Estimates for ideal, clean interfaces

Task: estimate the surrogate r²SCAN+rVV10 result for Mg(0001) on Ta2C(01−11) (anti-CdI2 structure) (remark: this method has passed no lab check, and failed one on pairs that react).
Answer: work of separation 2.49 J/m²